crystal  functional  remark  VBM of the film relative to the substrate [eV]
Fm-3m Xe (100)/C2/m ZnV2O6 (001) stack  ML-r²SCAN+rVV10 with HSE06 band edges  -  -0.29
R-3m CsICl2 (01-12)/P-3m1 SrMg2As2 (10-11) stack  ML-r²SCAN+rVV10 with HSE06 band edges  -  -2.22
P21/c NdS2(100) on Fm-3m TbN(100)  ML-r²SCAN+rVV10 with HSE06 band edges  4f levels left out  -1.06
Pmc21 AlInN2 (100) [wurtzite (11-20)]/I-42d CaGeN2 (001) stack  ML-r²SCAN+rVV10 with HSE06 band edges  -  0.28
F-43m BN (100)/Cmc21 K2Se3 (010) stack  ML-r²SCAN+rVV10 with HSE06 band edges  -  -0.69
Fm-3m NaCl (110)/F-43m ZnS (110) stack, fit 2  ML-r²SCAN+rVV10 with HSE06 band edges  -  -2.25
I4/mmm Ba2SnO4 (001)/F-43m CdSe (110) stack  ML-r²SCAN+rVV10 with HSE06 band edges  -  -0.94
Fd-3m La2Hf2O7 (110)/Pnma Ca2Sn (001) stack  ML-r²SCAN+rVV10 with HSE06 band edges  -  -4.71
I41/a ZrGeO4 (001)/Fm-3m Na2Te (110) stack  ML-r²SCAN+rVV10 with HSE06 band edges  -  -2.92
I-42m Cu2WS4 (001)/I-42m Ag2BaGeS4 (110) stack  ML-r²SCAN+rVV10 with HSE06 band edges  -  -1.61
P-4m2 AlInP2 (112) [zincblende (110)]/F-43m GaAs (110) stack  ML-r²SCAN+rVV10 with HSE06 band edges  -  -0.69
P63/mmc InSe (0001)/R-3m KPrO2 (0001) stack  ML-r²SCAN+rVV10 with HSE06 band edges  4f levels left out  -0.79
I4/mmm La2O2Te(101) on P63mc AlN(10-10)  ML-r²SCAN+rVV10 with HSE06 band edges  -  1.99
P42/mnm SnO2 (110)/P42/mnm SnO2 (100) stack  ML-r²SCAN+rVV10 with HSE06 band edges  -  0.02
Pm-3m KNiF3(100) on C2/c Bi2Se3O10(110)  ML-r²SCAN+rVV10 with HSE06 band edges  -  0.22
I4/mmm Ba2ZrO4 (001)/Fd-3m ZnAl2O4 (100) stack  ML-r²SCAN+rVV10 with HSE06 band edges  -  1.69
P42/mnm TiO2 (100)/Pnma YCuS2 (001) stack  ML-r²SCAN+rVV10 with HSE06 band edges  -  -2.06
Fd-3m Ge (111)/I-42d CuGaS2 (110) stack  ML-r²SCAN+rVV10 with HSE06 band edges  -  1.13
R-3m NaScO2 (0001)/F-43m InP (110) stack  ML-r²SCAN+rVV10 with HSE06 band edges  -  0.52
F-43m InP (110)/R-3 BaSnF6 (11-20) stack  ML-r²SCAN+rVV10 with HSE06 band edges  -  5.79
Fm-3m K2SnCl6 (110)/P42/mnm SnO2 (100) stack, fit 3  ML-r²SCAN+rVV10 with HSE06 band edges  -  0.19
P4/nmm BiOBr (001)/P3121 GaPO4 (0001) stack, fit 2  ML-r²SCAN+rVV10 with HSE06 band edges  -  0.36
R-3c Fe2O3 (10-11)/C2/c BiVO4 (010) stack  ML-r²SCAN+rVV10 with HSE06 band edges  -  0.37
I213 Hg3S2Cl2 (100)/Ia-3 Gd2O3 (110) stack  ML-r²SCAN+rVV10 with HSE06 band edges  4f levels left out  0.08
F-43m InP (100)/Pa-3 RuSe2 (100) stack  ML-r²SCAN+rVV10 with HSE06 band edges  -  0.29
Fm-3m GeTe(100) on I-42d CuBS2(101)  ML-r²SCAN+rVV10 with HSE06 band edges  -  1.02
I41/amd GdVO4 (110)/F-43m CdTe (110) stack  ML-r²SCAN+rVV10 with HSE06 band edges  4f levels left out  -3.39
R-3c Ga2O3 (01-12)/F-43m LuNiSb (110) stack  ML-r²SCAN+rVV10 with HSE06 band edges  -  -4.04
F-43m ZnS (110)/Pa-3 RuTe2 (100) stack  ML-r²SCAN+rVV10 with HSE06 band edges  -  -0.68
I-42d ZnSiAs2 (110)/P63/mmc BN (0001) stack  ML-r²SCAN+rVV10 with HSE06 band edges  -  1.40
I-42m Ag2ZnSnS4 (001)/Pnnm PtO2 (100) stack, fit 2  ML-r²SCAN+rVV10 with HSE06 band edges  -  0.68
I-42d AgAlS2 (101)/P-3m1 CaI2 (0001) stack  ML-r²SCAN+rVV10 with HSE06 band edges  -  0.56